Estimates, from a fitted model

For each compound: ML-estimated electrical resistivity [μΩ-cm]; ML-estimated thermal conductivity [W/mK]
YbMg: 24.9, 32.1
Cs5Ba3N: 100, 0.76
CoB2: 37.3, 40.4
Zr9Cr4O3: 139, 3.64
Sc2.7Fe0.3PbC: 89, 4.52
LuFe2As2: 219, 5.9
Na2Al: 25.3, 30.9
Mo6ScSn6: 131, 4.83
Zr2Y0.75Ir0.25S: 134, 4.83
La0.5Lu0.5P: 123, 2.67
Sr3Yb: 41.1, 3.70
ZrAsSe (P4/nmm): 253, 3.42
Zr3SnC: 71, 14.9
GaGdNi3 (Pm-3m): 60, 15.2